Mo1 Nb1 Ni1 O9 Te1 in Pnma, orthorhombic, T/K = 300 / ML-r2SCAN+U / lattice thermal conductivity κ_l in the absence of isotopic disorder 4 W/(m·K)
Cs2 I12 Mn3 V2 in P1, triclinic, T/K = 300 / ML-r2SCAN+U+rVV10 / lattice thermal conductivity κ_l in the absence of isotopic disorder 0.4 W/(m·K)
Cs1 Mn3 O6 in C2/m, monoclinic, T/K = 300 / ML-r2SCAN+U / lattice thermal conductivity κ_l in the absence of isotopic disorder 9 W/(m·K)
B1 Cu16 In7 O32 in C2, monoclinic, T/K = 300 / ML-r2SCAN+U / lattice thermal conductivity κ_l in the absence of isotopic disorder 6 W/(m·K)
As3 Ga1 In3 Li1 S1 Te1 in Imm2, orthorhombic, temperature: 300 / ML-r2SCAN+rVV10 / κ_L (avg., isotopically pure, 300 K, r2SCAN-BTE) 8 W/(m·K)
Cs1 Hg1 Nd1 Se3 in Cmcm, orthorhombic, temperature: 300 / ML-r2SCAN+rVV10 / κ_L (avg., isotopically pure, 300 K, r2SCAN-BTE) 0.8 W/(m·K)
Nb3Mo2PS4O28 in I222 / ML-r2SCAN / κ_L (avg., isotopically pure, 300 K, r2SCAN-BTE) 1.4 W/(m·K)
O12 P3 Ti2 V1 in R-3c, rhombohedral, T/K = 300 / ML-r2SCAN+U / lattice thermal conductivity κ_l in the absence of isotopic disorder 5 W/(m·K)
KNa4F5 in C2/m, at 300 K / ML-r2SCAN / lattice thermal conductivity κ_l in the absence of isotopic disorder 2.9 W/(m·K)
GeSb2Te4 in R3m / ML-r2SCAN+D4 / κ_L (avg., isotopically pure, 300 K, r2SCAN-BTE) 1.4 W/(m·K)
Ca2Ti4NiSe3O17 in Imm2 / ML-r2SCAN / κ_L (avg., isotopically pure, 300 K, r2SCAN-BTE) 2.1 W/(m·K)
Cu3 F2 H6 Ni1 O6 in R-3m, rhombohedral, T/K = 300 / ML-r2SCAN+U / lattice thermal conductivity κ_l in the absence of isotopic disorder 7 W/(m·K)